Estimates, from a fitted model

Columns: ML-estimated atomic volume Ω [Å³]; ML-estimated ΔH_f [eV per atom]; ML-estimated Debye temperature Θ_D [K]
Cd3Cl2Te2 = 28.8, -0.82, 150
MoNa2O19Te5 = 13.13, -1.30, 387
Br4HMgY = 25.6, -1.76, 195
Be3Cu2F12K2 = 12.91, -2.96, 354
Cl8In2Mg7Se6 = 24.2, -1.61, 233
As6Cs7H2NO22 = 18.60, -1.65, 206
FeAs4S7 = 21.2, -0.25, 249
Au5H2Li3O10 = 11.22, -0.79, 271
Mn3Sb3PbSe6Br5 = 27.3, -0.65, 161
EuNaO4P = 12.95, -2.99, 397
CaZn1.96Cd0.04Sb2 = 25.6, -0.53, 232
H14HgC4Cl4O2 = 11.96, -0.45, 191
B9H4Te3 = 14.97, -0.07, 258
Pr3Ge2S8F = 22.4, -1.73, 279
Al43Ca6W4 = 18.17, -0.20, 424
H8NaO4Si4V = 12.63, -1.00, 370
Ce1.8La0.2Zn5Sn = 21.3, -0.50, 260
O3PdRb = 17.09, -0.87, 233
Ga2GeH2O6 (No. 15) = 10.26, -1.85, 482
Cu2In5O2 = 18.09, -0.58, 216
Ti5As3 = 16.14, -0.97, 378
C6Cl2Na4O2S = 16.98, -0.84, 279
Ga4Ge3Mn3O24Sm6 = 12.55, -2.80, 435
Rb2Nd2O7 = 17.11, -2.26, 281
Cs3Ba3InAs4 = 38.0, -0.90, 141
Br2KRb = 38.7, -2.03, 149
Fe4O11Sm2Sr2 = 12.25, -2.65, 451
H4Se4W = 18.77, -0.20, 157
AsGeMg2P3Sr2 = 23.9, -0.92, 331
Ba0.52Mn0.48Pb2O4 = 16.02, -1.62, 225
Al3Ca3As = 24.6, -0.62, 385
Ho3O7Sb = 13.04, -3.30, 458